Surrogate-model predictions

At the ML-estimated HSE06 hybrid DFT level, a complex of a lithium interstitial defect and aluminum substituting for silicon in α-quartz SiO2 in P3_221 shows a binding energy of the complex (Al_Si (q = -1) + Li_i (q = +1) -> (Al_Si-Li_i) (q = 0), isolated defects minus complex) of 1.28 eV.

At the surrogate HSE06 hybrid DFT level, a complex of magnesium substituting for aluminum and potassium substituting for aluminum in alpha-Al2O3 (remark: shallow levels aren't counted) shows a transition level ε(2−/3−) measured from the VBM of 2.74 eV.

According to ML-HSE06 hybrid DFT, In on Hf's site next to Lu on Hf's site in HfO2 in Pca21 has a binding energy of the complex (In_Hf (q = -1) + Lu_Hf (q = -1) -> (In_Hf-Lu_Hf) (q = -2), isolated defects minus complex) of -0.15 eV.

At the ML-predicted HSE06 hybrid DFT level, Be on Cu's site next to a vacancy of O in Cu2O in Pn-3m shows a binding energy of the complex (Be_Cu (q = +1) + V_O (q = 0) -> (Be_Cu-V_O) (q = +1), isolated defects minus complex) of 0.07 eV.

According to ML-estimated HSE06 hybrid DFT, interstitial tin (Sn_i) diffusion in monoclinic ZrO2 (q=+2) has a migration barrier of 2.34 eV.

According to estimated HSE06 hybrid DFT, a complex of a lithium interstitial defect and a hydrogen interstitial defect in Ge has a binding energy of the complex (neutral defects, isolated defects minus complex) of 1.44 eV.

At the ML-predicted HSE06 hybrid DFT level, a complex of a nitrogen interstitial defect and a copper interstitial defect in Si shows a binding energy of the complex (Cu_i (q = +1) + N_i (q = 0) -> (Cu_i-N_i) (q = +1), isolated defects minus complex) of 0.76 eV.

At the estimated HSE06 hybrid DFT level, a complex of a chromium interstitial defect and nitrogen substituting for carbon in 4H-SiC shows a binding energy of the complex (N_C (q = +1) + Cr_i (q = +2) -> (N_C-Cr_i) (q = +3), isolated defects minus complex) of -1.02 eV.

According to ML-HSE06 hybrid DFT, a complex of tungsten substituting for tin and nitrogen substituting for oxygen in rutile SnO2 in P4_2/mnm has a binding energy of the complex (neutral defects, isolated defects minus complex) of 1.43 eV.

According to estimated HSE06 hybrid DFT, a complex of a carbon interstitial defect and selenium substituting for oxygen in ceria (CeO2) has a binding energy of the complex (Se_O (q = +4) + C_i (q = +4) -> (Se_O-C_i) (q = +8), isolated defects minus complex) of -1.71 eV.

At the estimated HSE06 hybrid DFT level, a complex of a nitrogen interstitial defect and tellurium substituting for oxygen in ZnGaInO4 in P2/m (modeled as an ordered alloy) shows a binding energy of the complex (neutral defects, isolated defects minus complex) of -0.09 eV.

According to ML-predicted HSE06 hybrid DFT, Sn on C's site next to interstitial Be in C in Fd-3m (remark: shallow levels aren't counted) has a donor ionization energy (+/0) of 2.09 eV.

At the ML-predicted HSE06 hybrid DFT level, a complex of a vacancy on the zinc sublattice and germanium substituting for zinc in ZnO shows a binding energy of the complex (Fermi energy at the conduction band edge, isolated defects minus complex) of 1.97 eV.

According to surrogate HSE06 hybrid DFT, a complex of zirconium substituting for yttrium and copper substituting for yttrium in C-type Y2O3 has a binding energy of the complex (Cu_Y (q = -2) + Zr_Y (q = -1) -> (Cu_Y-Zr_Y) (q = -3), isolated defects minus complex) of 0.07 eV.

At the estimated HSE06 hybrid DFT level, a complex of antisite antimony on the gallium sublattice and arsenic substituting for antimony in GaSb (remark: shallow levels aren't counted) shows a transition level ε(+/0) measured from the VBM of 0.38 eV.

At the ML-predicted HSE06 hybrid DFT level, a complex of a vacancy on the aluminum sublattice and iron substituting for aluminum in AlN (remark: shallow levels aren't counted) shows an acceptor ionization energy (0/−) of 1.92 eV.

At the ML-predicted HSE06 hybrid DFT level, a complex of hafnium substituting for gallium and arsenic substituting for nitrogen in GaN shows a binding energy of the complex (As_N (q = +1) + Hf_Ga (q = +1) -> (As_N-Hf_Ga) (q = +2), isolated defects minus complex) of -0.53 eV.

At the surrogate HSE06 hybrid DFT level, a complex of tellurium substituting for oxygen and nitrogen substituting for oxygen in beta-Ga2O3 shows a binding energy of the complex (Fermi energy at mid-gap, isolated defects minus complex) of 0.83 eV.

According to surrogate HSE06 hybrid DFT, a vacancy of As next to interstitial F in zinc-blende GaAs in F-43m has a binding energy of the complex (V_As (q = +1) + F_i (q = -1) -> (V_As-F_i) (q = 0), isolated defects minus complex) of 1.62 eV.